Estimated by a model fitted to DFT

{"formula": "Pd (110) [Fm-3m] grown on NbB2 (0001) [P6/mmm]", "xc": "ML-predicted r2SCAN+rVV10", "work of separation [J/m2]": 5.27}
{"formula": "I4/m Zr5Te4(100) on Fm-3m LaH2(111)", "xc": "ML-predicted r2SCAN+rVV10", "work of separation [J/m2]": 0.85}
{"formula": "TaAs (001) [I4_1md] grown on TiAl (001) [P4/mmm]", "xc": "ML-predicted r2SCAN+rVV10", "work of separation [J/m2]": 3.53}
{"formula": "Fm-3m Au(110) on P63/mmc Mo2GaC(0001)", "xc": "ML-predicted r2SCAN+rVV10", "work of separation [J/m2]": 3.57}
{"formula": "YbIn (100) [Pm-3m] grown on TiRu (111) [Pm-3m]", "xc": "ML-predicted r2SCAN+rVV10", "work of separation [J/m2]": 3.68}
{"formula": "Fd-3m NdPt2(110) on P42/mnm RuO2(100)", "xc": "ML-predicted r2SCAN+rVV10", "work of separation [J/m2]": 3.4}
{"formula": "Cmcm YSi(010) on P-3m1 ZrTe2(0001)", "xc": "ML-predicted r2SCAN+rVV10", "work of separation [J/m2]": 1.31}
{"formula": "ThRh3 (110) [Pm-3m] grown on BAs (110) [F-43m]", "xc": "ML-predicted r2SCAN+rVV10", "remark": "this method failed a lab check: work of separation", "work of separation [J/m2]": 3.19}
{"formula": "FePd (001) [P4/mmm] grown on SrZnF4 (001) [I4_1/a]", "xc": "ML-predicted r2SCAN+rVV10", "remark": "this method failed a lab check: work of separation", "work of separation [J/m2]": 1.17}
{"formula": "SrMoO4 (112) (scheelite structure)/Ir (111) interface", "xc": "ML-predicted r2SCAN+rVV10", "remark": "this method failed a lab check: a work of adhesion's change between two substrates", "work of separation [J/m2]": 0.82}
{"formula": "VTc (100) [Pm-3m] grown on FeNi (001) [P4/mmm]", "xc": "ML-predicted r2SCAN+rVV10", "work of separation [J/m2]": 5.09}
{"formula": "P3121 Te(10-10) on P-3m1 Hf2N2S(0001)", "xc": "ML-predicted r2SCAN+rVV10", "work of separation [J/m2]": 0.43}